Estimated by a model fitted to DFT

| formula | space group | system | functional | result |
|---|---|---|---|---|
| monoclinic gallium sesquioxide | - | Ca$_\text{Ga}$-Na$_\text{i}$ associate | ML-HSE06 | E$_b$ (neutral pair from neutral constituents, positive if bound) 4 eV |
| m-hafnium(IV) oxide | - | Al$_\text{Hf}$-Sr$_\text{Hf}$ associate | surrogate HSE06 | E$_b$ (Al$_\text{Hf}^{0}$ + Sr$_\text{Hf}^{0}$ -> (Al$_\text{Hf}$-Sr$_\text{Hf}$)$^{0}$, positive if bound) 1.73 eV |
| wurtzite gallium mononitride | P6$_3$mc, no. 186 | Sn$_\text{Ga}$-Be$_\text{i}$ associate | estimated HSE06 | E$_b$ (neutral pair from neutral constituents, positive if bound) 0.06 eV |
| beta-Si3N4 | P63/m | Mg on Si's site next to Zn on Si's site | ML-HSE06 | E$_b$ (Mg$_\text{Si}^{-1}$ + Zn$_\text{Si}^{-1}$ -> (Mg$_\text{Si}$-Zn$_\text{Si}$)$^{-2}$, positive if bound) 0.04 eV |